Machine-learning estimates for materials that may not exist:

Calculations on LiAgGa2S4 (space group I-4) with ML-r2SCAN+rVV10 (remark: without LO-TO splitting) yield a highest optical phonon frequency at Γ of 403 cm^-1. Calculations on As₂Ga₂Sr (space group #166) with ML-r2SCAN meta-GGA (remark: without LO-TO splitting) yield a highest optical phonon frequency at Γ of 243 cm^-1. Calculations on Ca₆In₄O₂₁Y₆ (space group #11) with ML-r2SCAN meta-GGA (remark: without LO-TO splitting) yield a highest optical phonon frequency at Γ of 665 cm^-1. Calculations on Ag₂O₉Ti₄ (space group #12) with ML-r2SCAN meta-GGA (remark: without LO-TO splitting) yield a highest optical phonon frequency at Γ of 883 cm^-1. Calculations on MgSiSr (space group #194) with ML-r2SCAN meta-GGA (remark: without LO-TO splitting) yield a highest optical phonon frequency at Γ of 310 cm^-1. With ML-r2SCAN meta-GGA, we obtain for Ca₃Ga₂N₄ (space group #52) (remark: without LO-TO splitting) a highest optical phonon frequency at Γ of 678 cm^-1. With ML-r2SCAN meta-GGA, we obtain for Ru₃V (space group #59) (remark: without LO-TO splitting) a highest optical phonon frequency at Γ of 258 cm^-1. With ML-r2SCAN meta-GGA, we obtain for B₂LaS₆Sc (space group #148) (remark: without LO-TO splitting) a highest optical phonon frequency at Γ of 804 cm^-1. With ML-r2SCAN meta-GGA, we obtain for O₃SrTi (space group #9) (remark: without LO-TO splitting) a highest optical phonon frequency at Γ of 817 cm^-1. With ML-r2SCAN meta-GGA, we obtain for BiLaSe₃ (space group #63) (remark: without LO-TO splitting) a highest optical phonon frequency at Γ of 190 cm^-1. With ML-r2SCAN+U, we obtain for BiCr₂Cu₆O₁₄ (space group #59) (remark: without LO-TO splitting) a highest optical phonon frequency at Γ of 858 cm^-1. Calculations on O₉P₃Sc (space group #9) with ML-r2SCAN meta-GGA (remark: without LO-TO splitting) yield a highest optical phonon frequency at Γ of 1321 cm^-1. Calculations on Rb2BAuBr6 (space group I4/mmm) with ML-r2SCAN+rVV10 (remark: without LO-TO splitting) yield a highest optical phonon frequency at Γ of 656 cm^-1. Calculations on Zr3NiPt2In2Te (space group Imm2) with ML-r2SCAN meta-GGA (remark: without LO-TO splitting) yield a highest optical phonon frequency at Γ of 226 cm^-1. Calculations on Be₈Hf₃S₁₈Sr₂Zn₂ (space group #2) with ML-r2SCAN meta-GGA (remark: without LO-TO splitting) yield a highest optical phonon frequency at Γ of 621 cm^-1. Calculations on Cu2ZnSi (space group R-3m) with ML-r2SCAN meta-GGA (remark: without LO-TO splitting) yield a highest optical phonon frequency at Γ of 308 cm^-1. With ML-r2SCAN meta-GGA, we obtain for Ag₃PS₃ (space group #14) (remark: without LO-TO splitting) a highest optical phonon frequency at Γ of 535 cm^-1. With ML-r2SCAN meta-GGA, we obtain for Sr2HfO4 (space group P-1) (remark: without LO-TO splitting) a highest optical phonon frequency at Γ of 710 cm^-1. With ML-r2SCAN meta-GGA, we obtain for C₁₁H₁₄N₄O₇ (space group #12) (remark: without LO-TO splitting) a highest optical phonon frequency at Γ of 3462 cm^-1. With ML-r2SCAN+rVV10, we obtain for As₂ClInS₄ (space group #12) (remark: without LO-TO splitting) a highest optical phonon frequency at Γ of 361 cm^-1. With ML-r2SCAN0, we obtain for La₆Lu₂MgO₁₄Pt (space group #15) (remark: without LO-TO splitting) a highest optical phonon frequency at Γ of 677 cm^-1. Calculations on ordered Ba₀.₅Sr₁.₅Ti₂GeO₈ (space group #123) with ML-r2SCANh (remark: without LO-TO splitting) yield a highest optical phonon frequency at Γ of 854 cm^-1. With ML-r2SCAN meta-GGA, we obtain for CsF₆Ta (space group #148) (remark: without LO-TO splitting) a highest optical phonon frequency at Γ of 676 cm^-1. Calculations on ClO₁₂P₃Pb₄Sr (space group #2) with ML-r2SCAN meta-GGA (remark: without LO-TO splitting) yield a highest optical phonon frequency at Γ of 1106 cm^-1.